Approximate values: calculated results with some random noise added.

The approximate r2SCAN data give the [0 0 1] migration barrier for interstitial ruthenium (Ru(i)) diffusion in orthorhombic disilicon dinitride oxide (+1 charge state, unpaired electrons: 3) as about 0.68 eV.
We consider the zinc selenide–Zn0.3125Cd0.6875S0.75Se0.25 heterointerface, strained to ZnSe (001), for which the approximate HSE06 + spin-orbit coupling valence band lineup (ZnSe measured from Zn0.3125Cd0.6875S0.75Se0.25) is 0.35 eV.
Approximate HSE06 Eb (energy released on pairing) for neutral pair from neutral constituents for B on Ge's site next to interstitial F in diamond-cubic Ge (Fd-3m): about 1.05 eV.
Applied to the graphite–monolayer WSSe (Se side down) interface, approximate r2SCAN+rVV10 gives the energy per unit area to separate the interface into unrelaxed slabs as about 0.20 J/m^2.
For a nearest-neighbor Zn(Al)–Ga(Al) pair in α-alumina, approximate HSE06 gives the (0/−) acceptor level above the valence band as 0.77 eV.
In approximate HSE06, the Eb (energy released on pairing) for neutral pair from neutral constituents associated with a nearest-neighbor V(Al)–N(O) pair in alpha-alumina (remark: N_O–v_Al can rearrange into a lower defect; v_Al can rearrange into a lower defect) is about 4.0 eV.
According to approximate r2SCAN (VASP, relaxed), the electron Schottky barrier shift ΔφBn for substitutional As on Si site 1 (1 Ge and 3 Si neighbors) in layer 5 of the a-Ti0.50(Si,Ge)0.50/Si0.5Ge0.5 interface (sample 4) equals about -0.81 eV.
Approximate r2SCAN (Ansatz, on VASP's structure) puts the electron Schottky barrier shift ΔφBn for Al_Si in the film at the a-Ti0.50(Si,Ge)0.50/Si0.5Ge0.5 interface (sample 11, site 1, coordination: 2 Ge, 2 Si) at 0.2 eV.
The valence band lineup (MoSeTe measured from PtSeTe) obtained with approximate r2SCAN+rVV10 with HSE06 band edges for PtSeTe on MoSeTe (remark: this method failed a lab check: barrier for holes) is -0.41 eV.
With the approximate r2SCAN (VASP, relaxed, spin orbit: False) functional, the energy change on segregation from the bulk for the In-doped a-Ti0.62Si0.38/Si contact (sample 1, dopant on Si site 1 in plane 3, with 4 Si neighbors) works out to -0.37 eV.
